Output of a DFT surrogate for materials that may not exist (not simulated directly)

Se migration by the vacancy mechanism in LaSb3Se6 [R-3m] (charge: -2, path: the easiest) was studied in ML-r2SCAN+rVV10 on a learned potential's paths, where its migration barrier E_m equals 0.90 eV.

Within ML-r2SCAN+U, TiLaGe2O7 [C2, no. 5] is found to have an effective mass of holes of 30.9 m_0.

Within ML-r²SCAN, the (211) surface of SrSbF5 [Pbcm] (from the bulk band edges) is found to have a valence band maximum below the vacuum level of 7.28 eV.

Within ML-r2SCAN+rVV10, the (100) surface of Cs2MgZrTe4 [C2/c] is found to have a specific surface energy of 0.25 J/m^2.

Within ML-r²SCAN, 63.6SiO2–29.9Al2O3–6.5HfO2 glass (mol%) (remark: a learned potential made the glass) is found to have a static relative permittivity ε_r of 6.01.

Within ML-r²SCAN, CuAl5Si3As6Se20 [Cc, no. 9] (remark: without LO-TO splitting) is found to have a highest optical phonon frequency at Γ of 487 1/cm.

80SiO2–17.4ZrO2–2.6P2O5 glass (mol%) was studied in ML-r2SCAN with HSE06's shift (remark: a learned potential made the glass; this method failed a lab check), where its predicted optical gap E_opt from Tauc extrapolation equals 6.10 eV.

Within ML-HSE06 with spin–orbit coupling, the CdS0.5625Te0.4375–AlSb heterointerface, (001) orientation, at the in-plane lattice constant of In0.9375Al0.0625As (remark: this method failed a lab check) is found to have a ΔE_c (AlSb relative to CdS0.5625Te0.4375) of 1.01 eV.

NbCr2C2 [P63/mmc] was studied in ML-r²SCAN, where its predicted energy band gap equals 0.00 eV.

BaSiSb2 [I4/mcm, no. 140] was studied in ML-r²SCAN, where its predicted energy band gap equals 0.00 eV.

Within ML-HSE06, TiGd2O5 [C2/c, no. 15] is found to have a predicted energy band gap of 5.05 eV.

Within ML-r²SCAN, Cu2LiNaO4 [Cm, no. 8] is found to have an electron effective mass of 1.14 m_0.

double perovskite TaNdSr2O6 was studied in ML-GW (G0W0@r2SCAN) (remark: 4f levels left out), where its predicted energy band gap equals 5.95 eV.

Ag and Pd on each other's sites in ScPd2Ag [P4/mmm] (charge: 0) was studied in ML-r²SCAN, where its formation energy of a close antisite pair equals 0.18 eV.

the Ti4Ga2Ca3O14 (100) surface [C2, no. 5] was studied in ML-r²SCAN, where its valence band maximum below the vacuum level equals 6.18 eV.

amorphous B43K30La18Zr9 oxide was studied in ML-r2SCAN+rVV10 (remark: a learned potential made the glass), where its Young's modulus (Y) equals 43.8 GPa.

YAu3Ga2 [Pnma] was studied in ML-r²SCAN, where its mean linear CTE at 300 K equals 15.7 10⁻⁶/K.

2L-BaCNSI(H2O) was studied in ML-r2SCAN+rVV10 (remark: this method failed a lab check), where its separation work equals 0.453 J/m^2.

the BiSn2V5 (001) surface [I4/mcm, no. 140] was studied in ML-r²SCAN, where its specific surface energy equals 1.04 J/m^2.

the MgS0.9375Te0.0625–In0.6875Ga0.3125As0.5P0.5 heterointerface, (001) orientation, at the in-plane lattice constant of GaAs was studied in ML-HSE06 with spin–orbit coupling (remark: this method failed a lab check), where its ΔE_v (MgS0.9375Te0.0625 relative to In0.6875Ga0.3125As0.5P0.5) equals -1.64 eV.

Cs2ZrGe2O7 [C2/c] (at 300 K) was studied in ML-r²SCAN, where its monoisotopic lattice thermal conductivity equals 2.01 W m⁻¹ K⁻¹.

Within ML-r²SCAN, Sc2GaN3 [Cm, no. 8] is found to have a high-frequency dielectric constant of 7.69.

Within ML-r2SCAN with HSE06 band edges, a RhAs/GaN (000-1) Schottky junction (remark: this method failed a lab check) is found to have an n-type barrier height of 1.46 eV.

MnTi2SbO6 [P1, no. 1] was studied in ML-r2SCAN+U, where its effective mass of holes equals 3.2 m_0.